La3Fe8B6 in Fmmm, No. 69 was studied in ML-r²SCAN, where its plasma frequency equals 2.04 eV.

C8H17BrN2 in P3m1 was studied in ML-HSE06, where its electronic permittivity equals 2.49.

Within ML-r²SCAN+rVV10, SrTeO3·H2O in P21/c, No. 14 is found to have a shear modulus of 19.9 GPa.

tetragonal InGaAs2 (100) [zincblende (110)] covered by rock-salt NaH (100) was studied in ML-r²SCAN+rVV10 (remark: this method failed a lab check), where its work of separation equals 0.49 J/m².

Within ML-r²SCAN+rVV10, amorphous W89Al6Nb5 oxide (remark: a learned potential made the glass) is found to have a formation energy of -2.27 eV/atom.

YAg7Al6O14 in R-3, No. 148 was studied in ML-HSE06, where its predicted band gap equals 2.81 eV.

Within ML-r²SCAN+rVV10, neutral V_Ag in AgCuMoGeS4 in I-4, No. 82 (under silver-rich conditions) is found to have a formation energy of 0.42 eV.

Cu3Au (111) in contact with fluorite-type CeO2 (111) was studied in ML-r²SCAN+rVV10 with HSE06 band edges, where its electron barrier equals 0.82 eV.